# Output of a DFT surrogate (not calculations)

ML-r²SCAN+rVV10 with HSE06 band edges run on film of ZrMo2(110) on CaS(100) (remark: this method failed a lab check) finished: n-type Schottky barrier = 0.45 eV
ML-r²SCAN with hybrid band edges run on a-Si0.9Al0.1O1.67N0.19/single-layer WS2 (remark: a learned potential made the glass; this method failed a lab check) finished: CBO (Si0.9Al0.1O1.67N0.19 relative to WS2) = 2.60 eV
ML-r²SCAN run on Ca3Bi2PdS4O8 (Cc), at 300 K finished: lattice thermal conductivity without isotope scattering = 0.96 W/(m K)
ML-HSE06 run on Ag2Ca2LiAsO6 (#12) finished: predicted VBM–CBM gap = 2.66 eV
ML-HSE06 run on EuKF4 (#62) finished: ε∞ = 2.23
ML-r²SCAN with HSE06's shift run on amorphous zirconium titanium oxide (Ti/(Zr+Ti) = 0.38) (remark: a learned potential made the glass; this method failed a lab check) finished: predicted Tauc gap = 4.30 eV
ML-r²SCAN run on amorphous SiO2/HfO2 with an oxide layer of 50% Ca and 50% In, at 3.6×10¹⁴ cations/cm² (remark: a learned potential made the glass; this method failed a lab check; the HfO2 is largely crystalline) finished: shift in threshold voltage = -0.582 V
an ML model of a dielectric-dependent hybrid with spin–orbit coupling run on interface of LaY0.75Sc0.25O3 with BiIn0.75Sc0.25O3 on a (001) LaScO3 substrate (remark: this method failed a lab check) finished: VBO (LaSc0.25Y0.75O3 relative to BiSc0.25In0.75O3) = -0.89 eV
ML-r²SCANh run on Ti2PbO6 (#60) finished: predicted VBM–CBM gap = 3.20 eV
ML-r²SCAN run on IrW on a-SiO2 (remark: a learned potential made the glass) finished: unrelaxed interfacial separation energy per unit area = 1.23 J/m2
ML-r²SCAN+rVV10 run on amorphous Zr0.54Ti0.26Ba0.2Ox (remark: a learned potential made the glass) finished: volumetric mass density = 5.03 g/cc
ML-r²SCAN+rVV10 run on Ag3TeS3Cl (#160) finished: hole effective mass mp* = 1.12 m_e